Machine-learning estimates, not calculations

ML-predicted r²SCAN+rVV10 run on P42/nmc HfO2(001) on Fm-3m CaTe(100) finished: work per unit area to separate the interface into two free surfaces = 0.6 J/m^2
ML-predicted r²SCAN+rVV10 run on I41/amd TaBO4(110)/P63mc PbI2(0001) [4H polytype] stack finished: work per unit area to separate the interface into two free surfaces = 0.2 J/m^2
ML-predicted r²SCAN+rVV10 run on C2/m NbSb2(20-1)/C2/c CaAl4O7(110) stack (remark: this method failed a lab check: work of separation) finished: work per unit area to separate the interface into two free surfaces = 0.8 J/m^2
ML-predicted r²SCAN+rVV10 run on P63/mmc Nb2GaC(0001)/I4/mmm La2O2Te(102) stack (remark: this method failed a lab check: work of separation) finished: work per unit area to separate the interface into two free surfaces = 1.3 J/m^2
ML-predicted r²SCAN+rVV10 run on I4/mcm Ta2B(101)/Pm-3m CsPbF3(100) stack (remark: this method failed a lab check: work of separation) finished: work per unit area to separate the interface into two free surfaces = 2 J/m^2
ML-predicted r²SCAN+rVV10 run on Pm-3m ThRh3(111) on Pm-3n Nb3Pt(110) finished: work per unit area to separate the interface into two free surfaces = 4.5 J/m^2
ML-predicted r²SCAN+rVV10 run on TiAl(101) on PtSi(011) (MnP structure) (remark: this method has passed no lab check, and failed one on pairs that react) finished: reversible work per unit area to separate the interface into two free surfaces = 2.9 J/m^2
ML-predicted r²SCAN+rVV10 run on Fm-3m NiSi2(111) on I4/mmm WSi2(110) finished: work per unit area to separate the interface into two free surfaces = 2.6 J/m^2
ML-predicted r²SCAN+rVV10 run on Pnnm NiSb2(010)/F-43m CdTe(110) stack (remark: this method failed a lab check: work of separation) finished: work per unit area to separate the interface into two free surfaces = 0.5 J/m^2
ML-predicted r²SCAN+rVV10 run on P4/mbm Ta3B2(110) on Pm-3m Ni3Si(111) finished: work per unit area to separate the interface into two free surfaces = 4.7 J/m^2
ML-predicted r²SCAN+rVV10 run on P63/mmc Ti2AlN(0001)/P63/mmc C(0001) stack finished: work per unit area to separate the interface into two free surfaces = 2 J/m^2
ML-predicted r²SCAN+rVV10 run on Fm-3m Pd(100) on Pm-3n V3Sn(100) finished: work per unit area to separate the interface into two free surfaces = 4.4 J/m^2